| formula | method | interfacial energy σ [J/m²] |
|---|---|---|
| WN contact to Si(111), with Ti segregation | ML-DFT-r2SCAN | -1.78 |
| ScRu contact to In$_{2}$AsP(110) | ML-DFT-r2SCAN | -0.79 |
| V$_{2}$B$_{3}$ contact to CdSe(0001) | ML-DFT-r2SCAN | 1.75 |
| TaCr$_{2}$ contact to AlGaN$_{2}$(10$\bar{1}$0) | ML-DFT-r2SCAN | 1.61 |